Estimates for ideal, clean interfaces

Within ML-estimated r2SCAN+rVV10, Sr(001) on Ti-ended Ti5Si3(10−11) (Mn5Si3 structure) (remark: this method has passed no lab check, and failed one on pairs that react) is found to have a reversible work per unit area to separate the interface into two free surfaces of 1.7 J/m^2.
the RuAl(110)/CuInTe₂(110) interface was studied in ML-estimated r2SCAN+rVV10 (remark: this method failed a lab check: work of separation), where its work per unit area to separate the interface into two free surfaces equals 2 J/m^2.
Within ML-estimated r2SCAN+rVV10, the SnO₂(100)/FeF₂(001) interface is found to have a work per unit area to separate the interface into two free surfaces of 1.3 J/m^2.
Within ML-estimated r2SCAN+rVV10, the TaSi₂(10-11)/ZrTe₅(010) interface is found to have a work per unit area to separate the interface into two free surfaces of 1 J/m^2.
Within ML-estimated r2SCAN+rVV10, the Y(0001)/C-ended tungsten carbide-structured WC(0001) interface (remark: this method has passed no lab check, and failed one on pairs that react) is found to have a reversible work per unit area to separate the interface into two free surfaces of 6.2 J/m^2.
Within ML-estimated r2SCAN+rVV10, the Hf₅Si₃(10-11)/K₂Te(110) interface (remark: this method failed a lab check: work of separation) is found to have a work per unit area to separate the interface into two free surfaces of 1 J/m^2.
the LuRh₂(100)/PbTe(100) interface was studied in ML-estimated r2SCAN+rVV10 (remark: this method failed a lab check: work of separation), where its work per unit area to separate the interface into two free surfaces equals 2 J/m^2.
the NbPd₃(112)/BaMg₂Sb₂(0001) interface was studied in ML-estimated r2SCAN+rVV10 (remark: this method failed a lab check: work of separation), where its work per unit area to separate the interface into two free surfaces equals 1.9 J/m^2.
the Cu₂ZnGeS₄(110)/RbCl(110) interface was studied in ML-estimated r2SCAN+rVV10, where its work per unit area to separate the interface into two free surfaces equals 0.4 J/m^2.
Within ML-estimated r2SCAN+rVV10, the MgH₂(110)/K₂PdCl₆(100) interface is found to have a work per unit area to separate the interface into two free surfaces of 0.2 J/m^2.
the NiAl(110)/LuS(100) interface was studied in ML-estimated r2SCAN+rVV10, where its work per unit area to separate the interface into two free surfaces equals 1.8 J/m^2.
the ScRh₃(110)/MgAg(111) interface was studied in ML-estimated r2SCAN+rVV10, where its work per unit area to separate the interface into two free surfaces equals 3.4 J/m^2.